Values estimated by a neural network for real and hypothetical materials (not first-principles results):

With ML-r²SCAN+rVV10 with HSE06 band edges, we obtain for WSSe monolayer (Se side down) on a Rh(111) electrode (remark: this method failed a lab check) an n-type SBH of 1.1 eV. With ML-HSE06 with spin–orbit coupling, we obtain for the interface of AlAsP (P fraction 0.25) with HgZnS (Hg fraction 0.5) (substrate: Si(001)) (remark: this method failed a lab check) a CBM of Hg0.5Zn0.5S relative to AlAs0.75P0.25 of -0.8 eV. With ML-HSE06 with spin–orbit coupling, we obtain for In0.25Ga0.75As0.1875P0.8125/AlAs0.875P0.125 on GaP(001) (remark: this method failed a lab check) a CBM of AlAs0.875P0.125 relative to In0.25Ga0.75As0.1875P0.8125 of -0.5 eV. With ML-DFT-PBEsol, we obtain for monoclinic Ti6Al5AsP2O10 (#6) an electron-phonon resistivity at 300 K of 44 μΩ·cm. Calculations on monoclinic CsRbP2 (#4) with ML-r²SCAN+rVV10 yield a mh of 1.8 m0. With ML-r²SCAN and r²SCAN+rVV10, we obtain for Tl2SeO3 (P-3m1) an optical permittivity ε_opt of 4.7. Calculations on hexagonal Sm3WO6(AlO3) (#173) with ML-DFT-r2SCAN yield an ε(0) of 17. Calculations on Zr2Ge3C4N (I4/mmm) with ML-DFT-r2SCAN yield a modulus of elasticity in shear of 135 GPa. With ML-r²SCAN+rVV10 with HSE06 band edges, we obtain for P63/mmc WSe2(0001) on P63/mmc LiO(0001), fit 2 a VBM of WSe2 relative to LiO of 0.0 eV. With ML-DFT-r2SCAN, we obtain for P in Al at 850 K a GB segregation free energy of -0.6 eV. With ML-r²SCAN+rVV10, we obtain for triclinic C16H20Cl2CuN8S6 (#2) an enthalpy of formation of -0.1 eV/atom. Calculations on Bi/Te site exchange in rhombohedral Bi2Te3 (#166) (charge: 0) with ML-r²SCAN+rVV10 yield a site-exchange energy for two neighboring atoms of 1.3 eV.